Estimates, from a fitted model

Columns: ML-estimated lattice parameter a [Å]; ML-estimated average volume per atom [Å³]; ML-estimated total thermal conductivity [W/m·K]
hexagonal Sr2S3O8 (P63mc) = 7.72, 14.9, 2.1
cubic Sr0.42Fe0.58O (Fm-3m) = 4.277, 13.1, 3.2
tetragonal RbSi2BiO6 (I41/acd) = 10.11, 15.8, 1.4
P63mc Na3Ca3GaAs4 = 9.28, 25, 1.6
cubic Fe1.54Pd3.46Zn8 (I-43m) = 8.42, 14.2, 26
trigonal Li3TmBi2 (P-3m1) = 4.714, 22, 2.2
tetragonal AgGa0.97Ge0.03S2 (I-42d) = 5.754, 21, 1.2
cubic ScTiIr3 (Pm-3m) = 4.118, 15.4, 15
I-42m Rb2SnZnTe4 = 8.97, 35, 0.66
cubic Zr0.01Y0.99Tl3 (Pm-3m) = 4.679, 26, 35
rhombohedral BaMn7O12 (R-3) = 7.67, 10.7, 3.2
cubic Ca3.6Nd0.4Bi3 (I-43d) = 10.09, 32, 0.8
cubic LuMn (Pm-3m) = 3.373, 21, 17
tetragonal Na2GeN2 (I4/mmm) = 5.287, 14.1, 7.0
tetragonal MnPPd4.5Pt0.5 (P4/mmm) = 3.824, 14.5, 20
F-43m ScNiAs = 5.933, 15.9, 7.0
cubic Ti4CrS8 (F-43m) = 8.18, 17.8, 1.8
hexagonal NdPdZn (P-62m) = 7.30, 21, 13
P4/nmm NaRhSb = 4.197, 22, 13
Pm-3m SnCo3Cu = 3.945, 12.9, 25
rhombohedral Na2O6TeZr (R3) = 5.858, 12.0, 3.6
R3m AlCrCdTe = 4.497, 22, 5.3
Lu3Fe5O12 garnet = 12.15, 11.6, 5.9
cubic IrNiSm4 (F-43m) = 11.21, 25, 0.9
cubic LaCo2 (Fd-3m) = 7.30, 16.8, 12
cubic Sc2SiRu6 (Fm-3m) = 6.81, 14.8, 12
tetragonal Ir0.2Co0.8O2 (P42/mnm) = 4.443, 9.6, 13
cubic Cr0.4Mn0.6S (Fm-3m) = 5.895, 17.6, 2.5
Fm-3m Ti0.16V0.84C = 4.693, 9.4, 27
trigonal Sr3Al2Ge4O14 (P321) = 9.15, 12.8, 2.3
cubic RbC8I2.88O0.12N6 (Pm-3m) = 9.57, 22, 2.1
trigonal Cs3Cr0.24As1.76Br9 (P321) = 10.08, 36, 0.36